A fitted model's guesses for known or invented materials (not simulated directly)

ML-GW (G₀W₀@HSE06) run on SrCa3Zr2S8 in C2, monoclinic finished: estimated band gap = 3.24 eV
ML-r²SCAN+rVV10 with HSE06 band edges run on HgBe7Te8 in P1, triclinic, Li-for-Be substitution (LiBe), defect formation energy minimized over growth conditions (remark: further charges may be stable) finished: formation energy with Fermi level in mid gap = -0.25 eV
ML-r²SCAN+rVV10 run on PbI2 in P-3m1, (0001) surface finished: ionization energy = 6.53 eV
ML-r²SCAN with HSE06 band edges run on Hf2Au in contact with Si(100), with N segregation (remark: this method failed a lab check) finished: electron barrier = 0.30 eV
ML-r²SCAN+rVV10 run on Pd4PtIn (131) surface in Cmmm, orthorhombic finished: work function = 5.04 eV
ML-r²SCAN with HSE06's shift run on (SnO2)0.472(In2O3)0.211(SiO2)0.286(Bi2O3)0.031 glass (remark: a learned potential made the glass; this method failed a lab check) finished: estimated Tauc gap = 2.89 eV
ML-r²SCAN+D3 run on Ga19Si16Te65 glass (remark: a learned potential made the glass) finished: formation energy = -0.11 eV/atom
ML-r²SCAN with HSE06 band edges run on TaC in contact with β-Ga2O3(001) (remark: this method failed a lab check) finished: electron barrier = 0.00 eV
ML-r²SCAN+rVV10 run on Sr3AlAs3 (001) surface in Cmce, orthorhombic finished: surface energy = 0.60 J/m2
ML-DFT (r2SCAN) run on TaSi2 on GaP(110) finished: interface energy = 1.52 J/m²
ML-DFT (r2SCAN) run on BePdSe2 in I-4, tetragonal finished: electronic permittivity by r2SCAN = 10.8
an ML model of a dielectric-dependent hybrid + spin-orbit coupling run on β-(Al0.625Ga0.375)2O3/β-Al0.75In0.25GaO3, pseudomorphic on β-Ga2O3(−201) (remark: this method failed a lab check) finished: electron barrier from the first layer into the second = -0.50 eV
ML-hybrid DFT (HSE06) run on Mg2Pd3O8 in C2/m, monoclinic finished: estimated band gap = 2.76 eV
ML-r²SCAN+rVV10 run on NdHf3S6 in C2/m, monoclinic finished: plasma frequency = 3.77 eV
ML-DFT (r2SCAN) run on Ni3Pb on amorphous SiO2 (remark: a learned potential made the glass) finished: unrelaxed work of separation = 0.06 J/m²
ML-DFT (r2SCAN) run on Mg4Nb2WS4O8 in Pmc2_1, orthorhombic finished: electronic permittivity by r2SCAN = 5.41
ML-r²SCAN+rVV10 run on Ba3(PS4)(PO4) in C2, (20-1) surface finished: surface energy = 0.50 J/m2
ML-DFT (r2SCAN) run on K2Ca3SiO2 in Fm-3m finished: estimated band gap = 0.55 eV
ML-DFT (r2SCAN) run on Ra5Zr2N6 in I-42d finished: hole mass = 2.61 m_e
ML-DFT (r2SCAN) run on Th2ZrCoSi4Pd10 in R3, rhombohedral finished: estimated band gap = 0.00 eV
ML-r²SCAN+rVV10 run on F-43m SiC(111)B on P63/mmc PtSn(10-11) (remark: this method failed a lab check) finished: work of separation = 3.42 J/m²
ML-r²SCAN with HSE06 band edges run on Ba3PON3 in P2_13, cubic, vacant P site (VP), defect formation energy minimized over growth conditions (remark: further charges may be stable) finished: formation energy with Fermi level in mid gap = 3.44 eV
ML-hybrid DFT (HSE06) run on Sr5ZrCd3Sn3O16 in I4122 finished: electronic permittivity = 3.70
ML-r²SCAN+rVV10 run on TiSi2(001) [Fddd]/rhombohedral CsICl2(11-20) interface (remark: this method failed a lab check) finished: work of separation = 1.25 J/m²